ML estimates for possibly hypothetical materials (not first-principles results):

## P63/mmc Na3P(0001) on Cmc21 Si2N2O(110), fit 2
ML-r2SCAN+rVV10 results
shortest nearest-neighbor distance across the interface: 2.14 Å

## AgSbOSe (Pbcm)
ML-r2SCAN results
mh* along c: 0.97 m_e

## Cu2NiSe4Ta (P-42m, no. 111)
ML-r2SCAN+rVV10 results
first moment of the normalized phonon density of states: 156 cm-1

## CrInNiS4 (P4_122, no. 91)
ML-r2SCAN results
net magnetization: 0.006 T

## NNiO6P (P4_2nm, no. 102)
ML-r2SCAN+U and HSE06 results
wavenumber of the most intense infrared band: 1205 cm-1

## Mg3O12Sc2Si3 (Ia-3d, no. 230)
ML-r2SCAN shifted to the HSE06 gap results
estimated energy difference ΔE (absorption onset minus band gap): 0.405 eV

## SbTi2Zr2 (P4/mbm, no. 127)
ML-r2SCAN results
DOS at the Fermi level: 0.66 per eV per atom

## MoV4W (F-43m, no. 216)
ML-r2SCAN results
sound velocity vT (shear mode): 3.18 km/s

## Be4Cd4S5Se15Zn12 (I-4, no. 82)
ML-r2SCAN shifted to the HSE06 gap results
long-wavelength refractive index: 2.40

## In2MnP4TeZn (R3m, no. 160)
ML-r2SCAN+rVV10 results
estimated minimum direct band gap: 0.53 eV

## CuAl(PO4)2 (P21/m)
ML-r2SCAN and HSE06 results
normal-incidence reflectivity from ε∞: 0.103

## AlCd2NaSe4 (I-42m, no. 121)
ML-r2SCAN+rVV10 and r2SCAN results
electron Fröhlich coupling constant: 0.67

## Bi4CaIn (I4/mmm, no. 139)
ML-r2SCAN results
imaginary part of the interband dielectric function at 5 eV: 4.37

## GaTaO2 (Pmma)
ML-r2SCAN results
resistivity × MFP along the best axis: 14.7 ×10⁻¹⁶ Ω m²

## Si2Te3Se (Cm)
ML-r2SCAN and r2SCAN+rVV10 results
electronic polarizability αe: 30.8 Å³ per formula unit

## RbCePdO3 (C2/m)
ML-r2SCAN results
vibrational part of the static dielectric constant: 9.0